# Learned estimates of DFT results for possibly hypothetical materials (not calculations)

ZnInAlS4 (I-4) by ML-HSE06, on the structure from r2SCAN => clamped-ion dielectric permittivity ε(∞) 4.92
rhombohedral BaTiO3(11-20)/Ag2BaGeS4(001) interface by ML-r2SCAN+rVV10 with HSE06 band edges => band offset VBM(BaTiO3) − VBM(Ag2BaGeS4) -2.34 eV